Machine-learning estimates for real and hypothetical materials

Calculations on TaTcAl [P4/nmm] with ML-r2SCAN yield an intrinsic resistivity at 300 K of 16 μΩ cm.